Y2RuIrGa (Ia-3) by ML-DFT (r2SCAN) => interband ε_2 at 0.75 eV 47.6
GaPt9In2 (P4/mmm) by ML-DFT (r2SCAN) => interband ε_2 at 0.75 eV 27.6
Mg6Ga5Ge (P2/m) by ML-DFT (r2SCAN) => interband ε_2 at 0.75 eV 37.2
Mn1 Ni7 O7 Te1 (No. 216) by ML-r2SCAN+rVV10 => interband ε_2 at 0.75 eV 8.8
La3Cr6Si5WN3 (Imm2) by ML-DFT (r2SCAN) => interband ε_2 at 0.75 eV 25.3
Pt6 Ti1 Zr5 (No. 38) by ML-DFT (r2SCAN) => interband ε_2 at 0.75 eV 47.5
Al1 Pt2 Tb1 (No. 62) by ML-DFT (r2SCAN) => interband ε_2 at 0.75 eV 42.3
Al8 Ca3 Nb1 (No. 160) by ML-DFT (r2SCAN) => interband ε_2 at 0.75 eV 54
La1 Pd1 Y2 (No. 63) by ML-DFT (r2SCAN) => interband ε_2 at 0.75 eV 44.0
La1 Pd3 Y1 (No. 63) by ML-DFT (r2SCAN) => interband ε_2 at 0.75 eV 36.0
In2Pt3CuSb4 (P-4m2) by ML-DFT (r2SCAN) => interband ε_2 at 0.75 eV 49.5
Al2 In1 Pd8 (No. 12) by ML-DFT (r2SCAN) => interband ε_2 at 0.75 eV 40.7